| Crystal | Symmetry | Functional | Mean sound velocity v_m [km/s] |
|---|---|---|---|
| CaV2Al20 | Fd-3m | ML-DFT-r2SCAN | 5.22 |